- C6H14Sb2I8N2O4S2 (space group P2_1): ML-r2SCAN+rVV10 conduction-band effective mass 3 m0
- Ag5VO4F2 (space group Amm2): ML-r2SCAN meta-GGA conduction-band effective mass 1.1 m0